Surrogate-model predictions

Within ML-estimated hybrid DFT (HSE06), a pair made of a Cr interstitial and an O-site vacancy (Crᵢ–V_O) in low quartz (SiO₂) (remark: shallow levels aren't counted) is found to have a (+/0) CTL above the VBM of 4.58 eV.
Within ML-predicted hybrid DFT (HSE06), Ba on Hf's site next to Fe on Hf's site in monoclinic HfO2 [P21/c] (remark: shallow levels aren't counted) is found to have a (2-/3-) CTL above the VBM of 2.29 eV.
B on Y's site next to La on Y's site in cubic Y2O3 [Ia-3] was studied in surrogate hybrid DFT (HSE06), where its pairing energy for Fermi energy at mid-gap (> 0 is attractive) equals 0.37 eV.
Hf diffusing interstitially in zincblende ZnS (net charge +4) was studied in ML-predicted DFT (r2SCAN), where its migration barrier equals 1.71 eV.
A pair made of a Li interstitial and a Sn substitutional on Mg (Liᵢ–Sn_Mg) in rocksalt MgO was studied in ML-estimated hybrid DFT (HSE06) (remark: shallow levels aren't counted), where its donor ionization energy (+/0) equals 0.65 eV.
A pair made of a S substitutional on O and a Ga substitutional on Hf (SO–GaHf) in ordered Hf₀.₅Zr₀.₅O₂ [Pc] (ordered alloy phase) was studied in estimated hybrid DFT (HSE06) (remark: shallow levels aren't counted), where its (3+/+) CTL above the VBM equals 2.04 eV.
The Na–vacancy pair moving on the In sublattice in zincblende InP (net charge -5) was studied in estimated hybrid DFT (HSE06), where its migration barrier equals 1.78 eV.
A pair made of a Ge substitutional on Si and an Al substitutional on Si (GeSi–AlSi) in Si₂N₂O [Cmc2₁] was studied in ML-predicted hybrid DFT (HSE06), where its pairing energy for (Al_Si–Ge_Si)⁻ from Al_Si⁻ + Ge_Si⁰ (> 0 is attractive) equals 0.04 eV.
B diffusing interstitially in diamond-cubic C (triply positive) was studied in surrogate DFT (r2SCAN), where its migration barrier equals 1.43 eV.
Within ML-estimated hybrid DFT (HSE06), a pair made of a Fe interstitial and a Ga substitutional on O (Feᵢ–Ga_O) in rutile SnO₂ [P4₂/mnm] (remark: shallow levels aren't counted) is found to have a (3+/2+) CTL above the VBM of 1.29 eV.
Within ML-predicted hybrid DFT (HSE06), a pair made of a F interstitial and a W substitutional on Al (Fᵢ–W_Al) in zincblende AlAs is found to have a pairing energy for (W_Al–Fᵢ)⁻ from W_Al⁰ + Fᵢ⁻ (> 0 is attractive) of 0.38 eV.
Within surrogate DFT (r2SCAN), the C–vacancy pair moving on the Ta sublattice in bcc Ta is found to have a migration barrier of 1.51 eV.